At the ML-r²SCAN level, tetragonal Pa2MnB2 (protactinium manganese boride) in P4/mbm shows an unsigned degree of spin polarisation at EF of 0.2 %.